Task: estimate the ML-r2SCAN+U+rVV10 result for Fe2PoI8 [C2/m].
Answer: hole mass 3.15 m_e

Task: estimate the ML-r²SCAN result for the neutral point defect V(Zn) in Ni2Zn11 [I-43m, #217] (Zn-rich).
Answer: defect formation energy 0.75 eV

Task: estimate the ML-r²SCAN result for the (0001) facet of Cs24Pr8InSb15O48 [P3m1, #156] (remark: 4f levels left out).
Answer: ionization potential 3.37 eV

Q: What does an ML model of a learned potential give for amorphous Te38Ga18Se44?
A: The density is 5.03 g/cm³.

Task: estimate the ML-r²SCAN result for Ca3YAu4 [Immm].
Answer: energy of formation -0.83 eV per atom

Task: estimate the ML-HSE06 result for the (001) surface of Ni2Pt3O8 [C2/c] (from the bulk band edges).
Answer: ionization potential 7.01 eV

Q: What does ML-r²SCAN give for Al5O6(AsO4) [P2/m, #10] (at 300 K)?
A: The isotopically pure lattice thermal conductivity is 13.1 W/(m K).

Task: estimate the ML-r2SCAN+rVV10 result for amorphous Si86Cu14 oxynitride with 49% N (remark: a learned potential made the glass).
Answer: density 2.98 g/cm³

Q: What does ML-r²SCAN give for the interface between ScCu and GaP(001)?
A: The interface energy is -1.19 J/m².

Task: estimate the ML-r2SCAN with HSE06 band edges result for the point defect Pm(Sb) in BaSb2O6 (barium metaantimonate) [P-31m, #162] (in the growth that favours it most) (remark: further charges may be stable).
Answer: formation energy with Fermi level in mid gap 4.22 eV

Q: What does ML-HSE06+SOC give for Al0.4375Ga0.5625As/In0.125Ga0.875P on GaAs(001) (remark: this method failed a lab check)?
A: The electron barrier from the first layer into the second is -0.23 eV.

Q: What does ML-r²SCAN give for Cd4Al20TeS31 [R3m, #160]?
A: The electronic permittivity by r2SCAN is 5.57.

Task: estimate the ML-r2SCAN+U and HSE06 result for MgCd2TeO6 [P2_1/c, #14].
Answer: static permittivity 14.8

Q: What does ML-r²SCAN give for CaSc2Pt9 [R-3m, #166]?
A: The plasma frequency is 3.68 eV.

Q: What does ML-r²SCAN give for the crystalline Re3TlC4/amorphous HfO2 interface (remark: a learned potential made the glass; this method failed a lab check)?
A: The effective work function is 4.30 eV.

Task: estimate the ML-r²SCAN result for the interface between WNi4 and Si(110).
Answer: interface energy -0.56 J/m²

Q: What does an ML model of a dielectric-dependent hybrid+SOC give for the β-(Al0.125Ga0.875)2O3/β-Al0.5In0.5GaO3 interface (substrate: β-Al0.75In0.5Ga0.75O3(−201)) (remark: this method failed a lab check)?
A: The electron barrier from the first layer into the second is 0.08 eV.

Task: estimate the ML-r²SCAN result for the (103) surface of Pd6CuCd5 [Immm].
Answer: surface energy 1.24 J/m²

Q: What does ML-RPBE give for the (1 5 1) facet of Mg2Ta30Nb5W3 [Cmmm, #65]?
A: The adsorption energy of O by RPBE is -2.54 eV.

Q: What does ML-r2SCAN+rVV10 give for F-43m BeSe(100) on P4/mcc TaTe4(100) (remark: this method failed a lab check)?
A: The work of separation is 0.42 J/m².

Q: What does an ML model of a dielectric-dependent hybrid+SOC give for the Ba0.5Pb0.5TiO3/PbTiO3 interface (substrate: KNbO3(001)) (remark: this method failed a lab check)?
A: The electron barrier from the first layer into the second is 0.08 eV.

Q: What does ML-r²SCAN give for the (0 0 1) facet of Na2S3 (disodium trisulfide) [Cmc2_1, #36]?
A: The surface energy is 0.27 J/m².

Task: estimate the ML-r2SCAN+U result for the (1 0 1) facet of Mg30FeSnO32 [P4/mmm, #123].
Answer: ionization potential 3.21 eV

Task: estimate the ML-HSE06 result for ScTi2InN [P1, #1].
Answer: predicted band gap 0.00 eV